Estimated by a model fitted to DFT

[ML-estimated r²SCAN+rVV10] LaS(100)/NbRuSb(100) interface (remark: this method failed a lab check: work of separation): work of separation = 1.94 J/m²
[ML-estimated r²SCAN+rVV10] Pnma PdSi(011) on Cmcm ScSi(001): work of separation = 2.15 J/m²
[ML-estimated r²SCAN+rVV10] BeAl₂O₄(100)/SrAgP(101̄2) interface: work of separation = 2.23 J/m²
[ML-estimated r²SCAN+rVV10] VTc(100)/CrN(100) interface (remark: this method failed a lab check: work of separation): work of separation = 4.45 J/m²
[ML-estimated r²SCAN+rVV10] InGaSb₂(100) [zincblende (110)]/AgGaSe₂(101) interface: work of separation = 0.62 J/m²
[ML-estimated r²SCAN+rVV10] P42/mnm ZnSb2O6(100) on F-43m NdPdBi(100): work of separation = 2.18 J/m²
[ML-estimated r²SCAN+rVV10] Gd₂BiO₂(103)/Ga₄GeO₈(201̄) interface (remark: this method failed a lab check: work of separation): work of separation = 1.02 J/m²
[ML-estimated r²SCAN+rVV10] P63mc Ru7B3(10-10) on Pm-3m YbIn(100): work of separation = 3.2 J/m²
[ML-estimated r²SCAN+rVV10] NdZn(110)/AlB₂(0001) interface: work of separation = 3.11 J/m²
[ML-estimated r²SCAN+rVV10] HfMo₂(111)/MnPS₃(001) interface (remark: this method failed a lab check: work of separation): work of separation = 2.75 J/m²
[ML-estimated r²SCAN+rVV10] Im-3m V(110) on Fm-3m ZrB12(110): work of separation = 5.93 J/m²
[ML-estimated r²SCAN+rVV10] Ru(101̄0)/W₂B(211) interface: work of separation = 5.93 J/m²